{"compound": "BaNbSbO6", "space_group": "P-31c, #163", "system": "F replacing O", "method": "ML-HSE", "remark": "further charges may be stable", "(0/-1) thermodynamic transition level above the valence band edge [eV]": 3.8}
{"compound": "silver (111) in contact with sodium chloride (001) (rock salt type)", "method": "ML-r2SCAN+rVV10", "remark": "this method failed a lab check", "ideal work of separation (W_sep) [J/m2]": 0.4}
{"compound": "Fm-3m BaF2(110) on Fm-3m NaCl(100)", "method": "ML-r2SCAN+rVV10", "remark": "this method failed a lab check", "separation work [J/m2]": 0.4}
{"compound": "PbSn0.5Ti0.5O3/NaTa0.5Sb0.5O3 on La0.5Y0.5ScO3(001)", "method": "an ML model of a dielectric-dependent hybrid with spin–orbit coupling", "remark": "this method failed a lab check", "Ec(NaTa0.5Sb0.5O3) - Ec(PbSn0.5Ti0.5O3) [eV]": 0.4}
{"compound": "LaCuSe2", "space_group": "P21/c, #14", "system": "Br replacing Se", "method": "ML-HSE", "remark": "further charges may be stable", "(+1/0) thermodynamic transition level above the valence band edge [eV]": 1.7}
{"compound": "potassium gadolinium molybdate", "space_group": "C2/c, #15", "system": "at 300 K", "method": "ML-r²SCAN", "κ_lat without phonon-isotope scattering [W/mK]": 2.0}
{"compound": "Ba7Zn(O2)8", "space_group": "I4/mmm, #139", "method": "ML-HSE", "predicted electronic band gap [eV]": 3.6}
{"compound": "a-Si0.9Y0.1O1.209N0.494", "method": "an ML model of a learned potential", "mass per unit volume [g/cc]": 2.8}
{"compound": "ordered In0.5Al0.5Sb", "space_group": "R3m, #160", "system": "Al vacancy defect", "method": "ML-r2SCAN+rVV10 with HSE06 band edges", "remark": "further charges may be stable", "(0/-1) thermodynamic transition level above the valence band edge [eV]": 0.1}
{"compound": "ordered Mg0.5Hg0.5Te", "space_group": "I-42d, #122", "system": "neutral Hg vacancy defect, Hg-rich", "method": "ML-r2SCAN+rVV10", "E_f [eV]": 2.1}
{"compound": "Ba6Sb2AsS", "space_group": "P21/c, #14", "method": "ML-HSE", "predicted electronic band gap [eV]": 0.0}
{"compound": "Sr3CaB8O16", "space_group": "Pba2, #32", "system": "H in an interstitial position, in the growth that favours it most", "method": "ML-r2SCAN with HSE06 band edges", "remark": "further charges may be stable", "defect formation energy at mid-gap [eV]": 1.5}